| Compound | Functional | Remark | Result |
|---|---|---|---|
| junction between AlAs0.75Sb0.25 and InP, strained to InAs (001) | ML-HSE06+SOC | this method failed a lab check | conduction band step from AlAs0.75Sb0.25 to InP -0.43 eV |
| junction between Hg0.375Cd0.625S and Al0.75Ga0.25As0.3125Sb0.6875, strained to MgSe0.875Te0.125 (001) | ML-HSE06+SOC | this method failed a lab check | conduction band step from Hg0.375Cd0.625S to Al0.75Ga0.25As0.3125Sb0.6875 1.39 eV |
| junction between In0.5625Al0.25Ga0.1875As and MgS0.125Se0.4375Te0.4375, strained to GaSb (001) | ML-HSE06+SOC | this method failed a lab check | conduction band step from In0.5625Al0.25Ga0.1875As to MgS0.125Se0.4375Te0.4375 1.16 eV |
| junction between MgSe and Al0.375Ga0.625As, strained to GaAs (110) | ML-HSE06+SOC | this method failed a lab check | conduction band step from MgSe to Al0.375Ga0.625As 0.01 eV |
| junction between InAs0.9375P0.0625 and AlAs0.3125Sb0.6875, strained to InAs (001) | ML-HSE06+SOC | this method failed a lab check | conduction band step from InAs0.9375P0.0625 to AlAs0.3125Sb0.6875 1.16 eV |
| junction between In0.5Ga0.5P and Si0.03125Ge0.96875, strained to GaAs (001) | ML-HSE06+SOC | this method failed a lab check | conduction band step from In0.5Ga0.5P to Si0.03125Ge0.96875 -0.20 eV |
| junction between In0.875Ga0.125As and Hg0.125Zn0.875S0.125Se0.875, strained to InP (001) | ML-HSE06+SOC | this method failed a lab check | conduction band step from In0.875Ga0.125As to Hg0.125Zn0.875S0.125Se0.875 0.53 eV |
| junction between In0.75Ga0.25As and In0.25Al0.75As0.1875Sb0.8125, strained to In0.875Al0.125As (001) | ML-HSE06+SOC | this method failed a lab check | conduction band step from In0.75Ga0.25As to In0.25Al0.75As0.1875Sb0.8125 1.30 eV |
| junction between Si0.625Ge0.375 and Si0.3125Ge0.6875, strained to Si0.5Ge0.5 (001) | ML-HSE06+SOC | this method failed a lab check | conduction band step from Si0.625Ge0.375 to Si0.3125Ge0.6875 0.24 eV |
| junction between Al0.0625Ga0.9375As0.5625Sb0.4375 and GaAs0.0625Sb0.9375, strained to InP (001) | ML-HSE06+SOC | this method failed a lab check | conduction band step from Al0.0625Ga0.9375As0.5625Sb0.4375 to GaAs0.0625Sb0.9375 0.36 eV |
| InP/ZnSe0.75Te0.25 on InP(001) | ML-HSE06+SOC | this method failed a lab check | conduction band step from InP to ZnSe0.75Te0.25 0.39 eV |
| junction between Cd0.25Mg0.75S0.875Se0.125 and Ge, strained to In0.5Al0.5P (001) | ML-HSE06+SOC | this method failed a lab check | conduction band step from Cd0.25Mg0.75S0.875Se0.125 to Ge -0.21 eV |
| AlAs0.0625Sb0.9375/InAs0.625P0.375 on InSb(001) | ML-HSE06+SOC | this method failed a lab check | conduction band step from AlAs0.0625Sb0.9375 to InAs0.625P0.375 -1.22 eV |
| junction between InAs0.75Sb0.25 and In0.625Al0.375As, strained to Hg0.625Mg0.375Se (110) | ML-HSE06+SOC | this method failed a lab check | conduction band step from InAs0.75Sb0.25 to In0.625Al0.375As 0.26 eV |
| junction between Al0.5Ga0.5As and Al0.25Ga0.75As, strained to InP (001) | ML-HSE06+SOC | this method failed a lab check | conduction band step from Al0.5Ga0.5As to Al0.25Ga0.75As -0.27 eV |
| GaAs0.25Sb0.75/AlAs0.3125Sb0.6875 on In0.125Al0.875Sb(001) | ML-HSE06+SOC | this method failed a lab check | conduction band step from GaAs0.25Sb0.75 to AlAs0.3125Sb0.6875 0.60 eV |
| In0.5Ga0.5P/In0.0625Al0.9375As0.3125P0.6875 on GaAs(001) | ML-HSE06+SOC | this method failed a lab check | conduction band step from In0.5Ga0.5P to In0.0625Al0.9375As0.3125P0.6875 -0.29 eV |
| junction between In0.875Ga0.125As0.75P0.25 and GaSb, strained to AlAs0.8125Sb0.1875 (001) | ML-HSE06+SOC | this method failed a lab check | conduction band step from In0.875Ga0.125As0.75P0.25 to GaSb 0.78 eV |
| junction between CdSe0.6875Te0.3125 and GaAs0.1875P0.8125, strained to GaAs (001) | ML-HSE06+SOC | this method failed a lab check | conduction band step from CdSe0.6875Te0.3125 to GaAs0.1875P0.8125 0.60 eV |
| junction between InSb and Hg0.0625Cd0.9375Se, strained to InP (001) | ML-HSE06+SOC | this method failed a lab check | conduction band step from InSb to Hg0.0625Cd0.9375Se -0.48 eV |
| junction between ZnS0.375Te0.625 and In0.375Al0.625As0.875Sb0.125, strained to InP (001) | ML-HSE06+SOC | this method failed a lab check | conduction band step from ZnS0.375Te0.625 to In0.375Al0.625As0.875Sb0.125 -0.21 eV |
| In0.75Ga0.25As0.5625P0.4375/AlAs on InP(001) | ML-HSE06+SOC | this method failed a lab check | conduction band step from In0.75Ga0.25As0.5625P0.4375 to AlAs 0.53 eV |
| Zn0.1875Cd0.8125Se/Cd0.5625Mg0.4375S on InP(001) | ML-HSE06+SOC | this method failed a lab check | conduction band step from Zn0.1875Cd0.8125Se to Cd0.5625Mg0.4375S 0.55 eV |
| junction between In0.875Ga0.125As and In0.3125Ga0.6875As, strained to In0.375Al0.625As (001) | ML-HSE06+SOC | this method failed a lab check | conduction band step from In0.875Ga0.125As to In0.3125Ga0.6875As 0.22 eV |